# Approximate values from a learned model (not calculations)

| Compound | Symmetry | Functional | Hole mass (along c) [m_e] |
|---|---|---|---|
| C13H8K2O | C2/c | ML-r2SCAN+rVV10 | 5.7 |
| Ce2GeO4Te | Pbcm | ML-r2SCAN+U | 13.8 |
| Rb8O3Cl2 | C2/m, monoclinic | ML-r2SCAN+rVV10 | 8.5 |
| CsTlO2 | R-3m, rhombohedral | ML-r²SCAN | 3.3 |
| MnLaNbO6 | P4_2nm, tetragonal | ML-r2SCAN+U | 2.63 |
| TlNpI6 | R-3, rhombohedral | ML-r2SCAN+rVV10 | 1.68 |
| SrEuCu2Se2F2 | P4mm | ML-r²SCAN | 47 |
| Na2RaSnS4 | I-42m | ML-r2SCAN+rVV10 | 1.54 |